Surrogate-model predictions

formula & theory & remark & work of separation [J/m²] \\
\hline
Ni2Si (001) [Pnma] deposited on NbP (103) [I41md] & ML-predicted r2SCAN+rVV10 & - & 3.07 \\
Co2FeAl (111) [Fm-3m] deposited on Rh (100) [Fm-3m] & ML-predicted r2SCAN+rVV10 & - & 4.9 \\
C (110) [Fd-3m] deposited on ZnGeN2 (010) [Pna21] & ML-predicted r2SCAN+rVV10 & - & 2.42 \\
ScB2 (11-20) [P6/mmm] deposited on Nb5N6 (0001) [P63/mcm] & ML-predicted r2SCAN+rVV10 & - & 2.52 \\
MgAg (110) [Pm-3m] deposited on BAs (110) [F-43m] & ML-predicted r2SCAN+rVV10 & this method failed a lab check: work of separation & 1.59 \\
SmRh (110) [Pm-3m] deposited on Fe2B (001) [I4/mcm] & ML-predicted r2SCAN+rVV10 & - & 3.59 \\
KO (110) [Cmce] deposited on Y6WO12 (01-12) [R-3] & ML-predicted r2SCAN+rVV10 & - & 1.26 \\
CaMg2Bi2 (10-11) [P-3m1] deposited on SnNb2O6 (100) [C2/c] & ML-predicted r2SCAN+rVV10 & - & 0.61 \\
BP (110) [F-43m] deposited on PtP2 (110) [Pa-3] & ML-predicted r2SCAN+rVV10 & - & 2.56 \\
V2GaC (10-10) [P63/mmc] deposited on BaZnO2 (01-12) [P3121] & ML-predicted r2SCAN+rVV10 & this method failed a lab check: work of separation & 1.19 \\
BaMgF4 (010) [Cmc21] deposited on ZnGa2Te4 (100) [I-4] & ML-predicted r2SCAN+rVV10 & - & 0.17 \\
Re (10-11) [P63/mmc] deposited on WSe2 (0001) [P63/mmc] & ML-predicted r2SCAN+rVV10 & this method failed a lab check: work of separation & 1.2 \\
ScPt3 (100) [Pm-3m] deposited on ZnAs2 (100) [P21/c] & ML-predicted r2SCAN+rVV10 & this method failed a lab check: work of separation & 2.47 \\
Pt2B (0001) [P63/mmc] deposited on TiO2 (101) [I41/amd] & ML-predicted r2SCAN+rVV10 & this method failed a lab check: work of separation & 1.01 \\
YbIn (110) [Pm-3m] deposited on Al6Ge5 (10-11) [R-3c] & ML-predicted r2SCAN+rVV10 & this method failed a lab check: work of separation & 1.86 \\
P4/mbm YB4(110) on P63/mmc Hf(10-10) & ML-predicted r2SCAN+rVV10 & - & 4.28 \\